Properties predicted by machine learning (not calculations)

compound, symmetry, system, theory, median velocity of the phonons responsible for heat conduction [km/s]
monoclinic BiCsO2, C2/c, temperature: 300 K, ML-r2SCAN, 1.59
monoclinic chromium trisulfide, P21/m, temperature: 300 K, ML-r2SCAN+rVV10, 2.89
orthorhombic Nb2RaO6, C2221, temperature: 300 K, ML-r2SCAN, 2.29
monoclinic Pa2CoCeO8, P2/m, temperature: 300 K, ML-r2SCAN+U, 2.65
orthorhombic Mo2LiO4, Imma, temperature: 300 K, ML-r2SCAN+U, 3.08
orthorhombic In2TiSr2As4O9, Cmc21, temperature: 300 K, ML-r2SCAN, 1.95
orthorhombic BeAsGa, P2221, temperature: 300 K, ML-r2SCAN, 2.67
rhombohedral MoLa6O12, R-3, temperature: 300 K, ML-r2SCAN, 2.73
orthorhombic WMoTiS5O4, Cmmm, temperature: 300 K, ML-r2SCAN+U, 3.01
Al2SiO5, P21/c, at 300 K, ML-r2SCAN, 5.14
tetragonal PbOF, P41212, temperature: 300 K, ML-r2SCAN+U, 1.51
K4Rb2Pu3F18, P2/c, at 300 K, ML-r2SCAN+U, 1.65